Properties predicted by machine learning for known or invented materials (not calculations).

ML-DFT-r2SCAN run on Rh5Ga2Bi (Immm) finished: lowest plasmon frequency = 18.8 eV
ML-DFT-r2SCAN run on SrAu10Sn (Pmmm) finished: lowest plasmon frequency = 10.4 eV
ML-DFT-r2SCAN run on Lu2Ti6InS2 (R-3m) finished: lowest plasmon frequency = 16.5 eV
ML-DFT-r2SCAN run on Ni7PtAs2 (I4/mmm) finished: lowest plasmon frequency = 19.2 eV
ML-DFT-r2SCAN run on La2Fe4Ga3Al (P-4m2) finished: lowest plasmon frequency = 13.6 eV
ML-DFT-r2SCAN run on Sc2Rh2Sn (C2/c) finished: lowest plasmon frequency = 13.3 eV
ML-DFT-r2SCAN run on HfRh2 (Pnma) finished: lowest plasmon frequency = 11.7 eV
ML-DFT-r2SCAN run on HfGeCo (Cmcm) finished: lowest plasmon frequency = 19.0 eV